{"compound": "(112)-oriented MnTi4O10 surface", "space_group": "I4_1/a", "system": "from the bulk band edges", "method": "ML-r2SCAN", "ionisation energy [eV]": 7.54}
{"compound": "(111)-oriented PdHfF6 surface", "space_group": "Fm-3m", "system": "from the bulk band edges", "method": "ML-HSE06", "ionisation energy [eV]": 9.45}
{"compound": "(101)-oriented PCa2H surface", "space_group": "P2_12_12_1", "system": "from the bulk band edges", "method": "ML-HSE06", "ionisation energy [eV]": 3.69}
{"compound": "(100)-oriented La(CN2)Br surface", "space_group": "P2_1/m", "system": "from the bulk band edges", "method": "ML-HSE06", "ionisation energy [eV]": 7.25}
{"compound": "KSrCaYTe4", "space_group": "R3m", "system": "(11-20) surface, from the bulk band edges", "method": "ML-HSE06", "ionisation energy [eV]": 4.74}
{"compound": "(20-1)-oriented Sr2Cd(BO3)2 surface", "space_group": "C2/m", "system": "from the bulk band edges", "method": "ML-HSE06", "ionisation energy [eV]": 7.00}
{"compound": "(10-14)-oriented LiErS2 surface", "space_group": "R-3m", "system": "from the bulk band edges", "method": "ML-HSE06", "remark": "4f levels left out", "ionisation energy [eV]": 5.90}
{"compound": "(010)-oriented RhPO4 surface", "space_group": "Pnma", "system": "from the bulk band edges", "method": "ML-r2SCAN", "ionisation energy [eV]": 7.49}
{"compound": "(-111)-oriented Mn2GaS4 surface", "space_group": "P1", "system": "from the bulk band edges", "method": "ML-r2SCAN+rVV10", "ionisation energy [eV]": 5.89}
{"compound": "SrBiO(AsO4)", "space_group": "C2/m", "system": "(11-1) surface, from the bulk band edges", "method": "ML-HSE06", "ionisation energy [eV]": 6.22}
{"compound": "(111)-oriented Si4Ge3TeO12 surface", "space_group": "P4mm", "system": "from the bulk band edges", "method": "ML-r2SCAN+rVV10", "ionisation energy [eV]": 6.24}
{"compound": "(20-3)-oriented Sr2CaWO6 surface", "space_group": "C2/m", "system": "from the bulk band edges", "method": "ML-r2SCAN", "ionisation energy [eV]": 6.15}